Machine-learning estimates, not calculations

| crystal | method | remark | work of separation [J/m²] |
|---|---|---|---|
| Fm-3m VH2(110) on P3121 AlAsO4(01-12) | surrogate r2SCAN+rVV10 | this method failed a lab check: work of separation | 2.07 |
| Pm-3m SrTl(100) on R-3m MoB2(10-14) | surrogate r2SCAN+rVV10 | - | 2.12 |